film of Fm-3m SnF3(111) on Pnma MgB4(101) by ML-r2SCAN+rVV10 (remark: this method failed a lab check) => work of separation 1.9 J/m²
film of Fm-3m Cs2PtCl6(111) on I4/mmm Ba3In2O6(001) by ML-r2SCAN+rVV10 (remark: this method failed a lab check) => work of separation 0.3 J/m²
film of I4/mmm Cs2HgO2(110) on F-43m ScPdSb(110) by ML-r2SCAN+rVV10 (remark: this method failed a lab check) => work of separation 1.1 J/m²
film of Fm-3m Pd(100) on I41md NbP(103) by ML-r2SCAN+rVV10 (remark: this method failed a lab check) => work of separation 3.8 J/m²
film of Fm-3m Rb2Se(111) on I4/mmm Bi2O2Se(112) by ML-r2SCAN+rVV10 (remark: this method failed a lab check) => work of separation 0.5 J/m²
P63/mmc WSe2(0001) on R-3m KLaO2(0001) by ML-r2SCAN+rVV10 (remark: this method failed a lab check) => work of separation 0.3 J/m²
film of Pnma YAlO3(100) on P3121 GeO2(10-10) by ML-r2SCAN+rVV10 (remark: this method failed a lab check) => work of separation 2.5 J/m²
Fd-3m ZnCr2O4(111) on I4/mmm Bi2O2Te(101) by ML-r2SCAN+rVV10 (remark: this method failed a lab check) => work of separation 1.2 J/m²